Surrogate-model predictions

[estimated r2SCAN+rVV10] FeP2(001) covered by Al6Ge5(10-11): work of separation = 2.33 J/m²
[estimated r2SCAN+rVV10] Y5Ge3(0001) covered by Re(0001): work of separation = 3.21 J/m²